{"compound": "K6Zr3AlZn3Te13", "space_group": "Cm, no. 8", "method": "ML-r2SCAN+rVV10", "E-modulus [GPa]": 33.6}
{"compound": "NaTaO2", "space_group": "P2_1/m, no. 11", "method": "ML-r2SCAN", "E-modulus [GPa]": 215}
{"compound": "Ca3Mg3CuGe2", "space_group": "P-62m, no. 189", "method": "ML-r2SCAN", "E-modulus [GPa]": 88}
{"compound": "Gd3NiGaS7", "space_group": "P6_3, no. 173", "method": "ML-r2SCAN", "E-modulus [GPa]": 90}
{"compound": "Be7InSn8La16", "space_group": "I-4", "method": "ML-r2SCAN", "E-modulus [GPa]": 71}
{"compound": "Pd2Ni2Ge", "space_group": "C2/c", "method": "ML-r2SCAN", "E-modulus [GPa]": 121}
{"compound": "La6Ce3N10", "space_group": "C2/m, no. 12", "method": "ML-r2SCAN", "E-modulus [GPa]": 137}
{"compound": "Al3V6Zn2Ni21", "space_group": "R3, no. 146", "method": "ML-r2SCAN", "E-modulus [GPa]": 228}
{"compound": "Ba2PdAu6Si", "space_group": "R-3m, no. 166", "method": "ML-r2SCAN", "E-modulus [GPa]": 57}
{"compound": "TiAgAl2", "space_group": "P4/mmm, no. 123", "method": "ML-r2SCAN", "E-modulus [GPa]": 163}
{"compound": "Rh2Si2Se", "space_group": "P2_1/m, no. 11", "method": "ML-r2SCAN+rVV10", "E-modulus [GPa]": 154}
{"compound": "FePtPdIn", "space_group": "Pmmm, no. 47", "method": "ML-r2SCAN", "E-modulus [GPa]": 144}